Q: What does ML-r2SCAN give for GaLaO6SiSr [P2_1/c, #14]?
A: The K0 is 148 GPa.

Task: estimate the ML-r2SCAN result for AuIn2Sr [P2_1/m, #11].
Answer: K0 53 GPa